## Mn4Cu3AgTe4O24 (space group P1)
ML-DFT-r2SCAN results
incompressibility: 127 GPa

## Nd3NiAlS7 (space group P63), Li on Al's site, in the growth that favours it most
ML-r2SCAN with HSE06 band edges results
remark: further charges may be stable
formation energy (EF = Eg/2): 0.83 eV